Compound, Symmetry, Theory, Estimated electronic band gap [eV]
orthorhombic Be12Sb4Y21, "Cmc2_1, #36", ML-r2SCAN, 0.00